formula & symmetry & system & functional & remark & result \\
\hline
GaN–amorphous Al₂Zn₂O₅ interface & - & - & ML-r2SCAN with hybrid band edges & a learned potential made the glass; this method failed a lab check & electron tunneling barrier 1.0 eV \\
Ti₃Sr₂O₈ & C2/m & Al replacing Ti & ML-r2SCAN with HSE06 band edges & further charges may be stable & acceptor level (0/−) above Ev 1.1 eV \\